According to ML-r²SCAN+rVV10, Ag<sub>5</sub>In<sub>3</sub>SrTe<sub>5</sub> in #75 has an estimated E<sub>g</sub> of 0.51 eV. According to ML-DFT-r2SCAN, Mg3Pd2Cu in P-6m2 has a formation energy of -0.44 eV per atom. According to ML-DFT-r2SCAN, AlMoO<sub>4</sub> (11-1) in #14 has a VBM depth below vacuum of 6.08 eV. According to ML-r²SCAN+rVV10, non-crystalline GeTeO<sub>x</sub> (Ge:Te = 81:19) (remark: a learned potential made the glass) has a formation energy E<sub>f</sub> of -1.60 eV per atom. At the ML-r²SCAN with HSE06's shift level, amorphous Na44Sb21S35 (remark: a learned potential made the glass; this method failed a lab check) shows an estimated E<sub>Tauc</sub> of 1.80 eV. According to ML-r²SCAN+rVV10, the Al_S + S_Al antisite pair in Al<sub>15</sub>InC<sub>8</sub>S<sub>8</sub> in #5 (charge: 0) has a site-exchange energy for two neighboring atoms of 6.73 eV. According to ML-r²SCANh, Mn<sub>3</sub>Ca<sub>3</sub>N<sub>5</sub> in #158 has a formation energy of -0.85 eV per atom. At the ML-r²SCAN+rVV10 level, praseodymium holmium sulfide (PrHo3S6) in P21/m (remark: without LO-TO splitting) shows a highest Γ-point phonon frequency of 345 cm⁻¹. At the ML-r²SCAN+rVV10 level, non-crystalline Y<sub>0.66</sub>Lu<sub>0.2</sub>Nb<sub>0.14</sub>O<sub>1.64</sub> (remark: a learned potential made the glass) shows a gravimetric density of 5.96 g/cm³. At the ML-DFT-r2SCAN level, PbTeO<sub>4</sub> in #60 shows a mean κ<sub>lat</sub> at 300 K with no phonon–isotope scattering (r2SCAN phonon BTE) of 1.67 W/mK. At the ML-DFT-r2SCAN level, Ge2Ta9S6 in P-62m shows an estimated E<sub>g</sub> of 0.00 eV. At the ML-r²SCAN+rVV10 with HSE06 band edges level, monolayer BiOBr on a Cu<sub>3</sub>Au(111) electrode (remark: this method failed a lab check) shows a φ<sub>Bn</sub> of -0.33 eV. According to ML-DFT-r2SCAN, the (110) surface of Pd2HfZn in Fm-3m has a surface energy of 1.55 J/m^2. At the ML-r²SCAN+rVV10 level, bilayer Nb2S (remark: this method failed a lab check) shows a reversible work of separation per unit interface area of 0.554 J/m^2. At the ML-r²SCAN+rVV10 level, the YAlO<sub>3</sub>(010) (orthorhombic perovskite structure)–Nb(110) interface (remark: this method failed a lab check) shows an interfacial cleavage energy of 2.67 J/m^2. At the ML-r²SCAN+rVV10 level, tetragonal TiH<sub>2</sub>(112) deposited on orthorhombic Ti<sub>3</sub>B<sub>4</sub>(001) (remark: this method failed a lab check) shows a work of separation (WoS) of 2.88 J/m^2.